intermetallic CaEuGa<sub>2</sub>Au<sub>22</sub> [P2/m] by ML-DFT (r2SCAN) => plasmonic FOM (−Re ε/Im ε) at 633 nm 1.06
Ti2AlFe3Co6 [P4/mmm] by ML-DFT (r2SCAN) => plasmonic FOM (−Re ε/Im ε) at 633 nm 0.00
intermetallic ScRhZn<sub>11</sub> [C2/m] by ML-DFT (r2SCAN) => plasmonic FOM (−Re ε/Im ε) at 633 nm 0.34
Ba3Ag3In [Cmcm] by ML-DFT (r2SCAN) => plasmonic FOM (−Re ε/Im ε) at 633 nm 0.68
Hg<sub>6</sub>Te<sub>5</sub>Se [C2/m] by ML-r²SCAN+rVV10 => plasmonic FOM (−Re ε/Im ε) at 633 nm 0.01
intermetallic Pt<sub>5</sub>Au<sub>4</sub>Al<sub>4</sub> [I4/m] by ML-DFT (r2SCAN) => plasmonic FOM (−Re ε/Im ε) at 633 nm 0.42
CoCu<sub>4</sub>NiAgPd<sub>4</sub> [C2/m] by ML-DFT (r2SCAN) => plasmonic FOM (−Re ε/Im ε) at 633 nm 0.59
La3HfZr4 [P4/mmm] by ML-DFT (r2SCAN) => plasmonic FOM (−Re ε/Im ε) at 633 nm 0.43
MnSb<sub>3</sub> (manganese antimonide) [Pm-3m] by ML-DFT (r2SCAN) => plasmonic FOM (−Re ε/Im ε) at 633 nm 0.62
Ca2Rh3GaGe4 [P-4m2] by ML-DFT (r2SCAN) => plasmonic FOM (−Re ε/Im ε) at 633 nm 0.65
intermetallic Y<sub>2</sub>Mg<sub>3</sub>Ir<sub>2</sub>In [Cm] by ML-DFT (r2SCAN) => plasmonic FOM (−Re ε/Im ε) at 633 nm 0.17
intermetallic Zr<sub>5</sub>Pt<sub>2</sub>Rh<sub>5</sub> [C2/m] by ML-DFT (r2SCAN) => plasmonic FOM (−Re ε/Im ε) at 633 nm 0.01
Sr3La6Hf2Sc4Co9 [R3m] by ML-DFT (r2SCAN) => plasmonic FOM (−Re ε/Im ε) at 633 nm 0.05
Mn<sub>2</sub>Pd<sub>8</sub>Sb (manganese palladium antimonide) [C2/m] by ML-DFT (r2SCAN) => plasmonic FOM (−Re ε/Im ε) at 633 nm 0.22
Sc<sub>2</sub>Ni<sub>6</sub>N (scandium nickel nitride) [Fm-3m] by ML-DFT (r2SCAN) => plasmonic FOM (−Re ε/Im ε) at 633 nm 0.01
CaTi<sub>2</sub>C<sub>3</sub> (calcium titanium carbide) [Immm] by ML-DFT (r2SCAN) => plasmonic FOM (−Re ε/Im ε) at 633 nm 0.04